These calculated values have been blurred a little, so none is exact

formula & symmetry & system & method & remark & result \\
\hline
zinc-blende GaSb & - & vacancy-assisted diffusion of substitutional Sc on Ga sites, -3 charge state & approximate r²SCAN & - & migration barrier (in all three dimensions) 2.04 eV \\
zinc-blende SiGe & F$\bar{4}$3m & ($\mathrm{V_{Si}}$–$\mathrm{O_{i}}$) defect complex, chemically ordered alloy & approximate HSE & v_Si–O_i(0) can rearrange into a lower defect & binding energy (positive if they attract) (Fermi level at the valence band's top) 0.91 eV \\
ZrHfO$_4$ & Pc & ($\mathrm{N_{O}}$–$\mathrm{Y_{Hf}}$) defect complex, chemically ordered alloy & approximate HSE & - & transition level above valence band (+3/+2) 1.35 eV \\
α-Al$_2$O$_3$ & - & ($\mathrm{C_{O}}$–$\mathrm{Ti_{Al}}$) defect complex & approximate HSE & - & binding energy (positive if they attract) (C_O(0) + Ti_Al(+1) → C_O–Ti_Al(+1)) 0.75 eV \\
2H-WS2 & P63/mmc & C on S's site next to C on S's site & approximate HSE & - & binding energy (positive if they attract) (C_S(-1) + C_S(-1) → C_S–C_S(-2)) 0.81 eV \\
bixbyite In$_2$O$_3$ & Ia$\bar{3}$ & ($\mathrm{H_{i}}$–$\mathrm{O_{i}}$) defect complex & approximate HSE & - & binding energy (positive if they attract) (between neutral defects) 0.78 eV \\
ZB GaAs & - & ($\mathrm{Ga_{As}}$–$\mathrm{Zn_{Ga}}$) defect complex & approximate HSE & - & binding energy (positive if they attract) (Ga_As(0) + Zn_Ga(-1) → Ga_As–Zn_Ga(-1)) 0.41 eV \\
HfSiO$_4$ & I4$_1$/amd & ($\mathrm{B_{Si}}$–$\mathrm{H_{i}}$) defect complex & approximate HSE & - & binding energy (positive if they attract) (B_Si(-1) + H_i(-1) → B_Si–H_i(-2)) -0.88 eV \\
ordered zinc-blende GaInAs$_2$ & - & diffusion of interstitial Mg, +2 charge state & approximate r²SCAN & - & migration barrier (within the (0 0 1) plane) 1.2 eV \\
monoclinic Ga$_2$O$_3$ & - & ($\mathrm{S_{O}}$–$\mathrm{V_{Ga}}$) defect complex & approximate HSE & S_O–v_Ga can rearrange into a lower defect; v_Ga can rearrange into a lower defect & binding energy (positive if they attract) (S_O(0) + v_Ga(-3) → S_O–v_Ga(-3)) 0.49 eV \\
monoclinic HfO$_2$ & - & ($\mathrm{Si_{Hf}}$–$\mathrm{O_{i}}$) defect complex & approximate HSE & - & binding energy (positive if they attract) (Si_Hf(0) + O_i(+2) → Si_Hf–O_i(+2)) 0.8 eV \\
wurtzite GaN & P6$_3$mc & ($\mathrm{Sn_{Ga}}$–$\mathrm{F_{i}}$) defect complex & approximate HSE & - & transition level above valence band (+1/0) -0.33 eV \\